ML estimates for possibly hypothetical materials (not calculations).

Q: What does ML-r2SCAN+rVV10 give for PtGeSeS2 (space group C2/m, #12) (temperature: 300 K)?
A: The lattice heat conductivity is 17.1 W/mK.

Q: What does ML-r2SCAN+rVV10 give for EuRbPO4 (space group P2_1, #4)?
A: The theoretical density is 5.03 g/cc.

Q: What does ML-r2SCAN+rVV10 give for BaAg2O2 (space group I41/amd)?
A: The phonon free energy Fph(1000 K) is -420 meV/atom.

Task: estimate the ML-DFT-r2SCAN result for Pt2SrZn3 (space group Cmmm).
Answer: reflectivity (633 nm) 65.6 %

Task: estimate the ML-DFT-r2SCAN result for Ca3Y3Sn8Sb2 (calcium yttrium tin antimonide) (space group I4/mmm, #139).
Answer: LSPR quality factor −ε′/ε″ (λ = 633 nm) 0.27

Q: What does ML-DFT-r2SCAN give for CaLaPtMn intermetallic (space group Amm2, #38)?
A: The imaginary part of the interband dielectric function at 3 eV is 9.5.

Task: estimate the ML-DFT-r2SCAN result for Ag3NaSi2O6 (space group P1, #1).
Answer: net magnetic moment μ 0.000 μB/atom

Task: estimate the ML-DFT-r2SCAN result for MgPdZn (space group Imma).
Answer: imaginary part of the interband dielectric function at 0.5 eV 58

Q: What does ML-r2SCAN+U give for WCrMn5Tm4O20 (space group P-1, #2)?
A: The m*_DOS (electrons) is 2.19 mₑ.

Q: What does ML-DFT-HSE06 give for AuCaSbSe3 (space group P2_1/m, #11)?
A: The predicted minimum direct band gap is 0.99 eV.

Task: estimate the ML-r2SCAN+U result for Mn5V9Te8O12 (space group R-3m).
Answer: saturation magnetization 0.027 T

Q: What does ML-DFT-r2SCAN give for Au3Pd19Zn3SrBa (space group Cm, #8)?
A: The imaginary part of the interband dielectric function at 1.25 eV is 30.0.

Q: What does ML-DD-r2SCANH with spin-orbit coupling give for Rb3VO4 (rubidium vanadium oxide) (space group Imm2, #44)?
A: The smallest vertical gap relative to the band gap Eg, both from DD-r2SCANH is 0.049 eV.

Task: estimate the ML-r2SCAN shifted to the HSE06 gap result for Ra3P2S8 (space group P-3m1, #164).
Answer: threshold energy for direct absorption of 10 per micrometer 4.43 eV

Q: What does ML-DFT-r2SCAN give for Cr7Ge3Mo3Rh6 (space group Pm, #6)?
A: The highest spin moment in any atom-centred sphere is 2.64 μB.

Q: What does ML-DFT-r2SCAN give for La9V2In3 (space group P-3m1)?
A: The imaginary part of the interband dielectric function at 1.25 eV is 34.3.